Machine-learning estimates, not calculations

When a film of α-Tl(10-11) on cubic ZnSe2(110) is calculated with surrogate r2SCAN+rVV10 (remark: this method failed a lab check: work of separation), the work of separation is 1.1 J/m².